| Crystal | Symmetry | Theory | n at 589 nm |
|---|---|---|---|
| monoclinic Ca6Fe10Pb4O25 | C2/c, monoclinic | ML-r²SCAN+U shifted to the HSE06 gap | 2.4 |
| triclinic C7F12N2O2 | P-1, triclinic | ML-r²SCAN+rVV10 shifted to the HSE06 gap | 1.6 |